ML-r2SCAN gives Sn$_3$S$_4$ (space group #4) (at T = 300 K) a κ$_L$ along c of 0.69 W/m-K.
ML-r2SCAN+rVV10 predicts that Ba3LaYS6 (space group R-3c) (at 300 K) has a κ$_L$ along c of 2.59 W/m-K.
ML-r2SCAN gives MgB2C2 (space group Pnnm) (at 300 K) a κ$_L$ along c of 56 W/m-K.
ML-r2SCAN predicts that CaZnGe2P4 (space group I-4) (at 300 K) has a κ$_L$ along c of 2.66 W/m-K.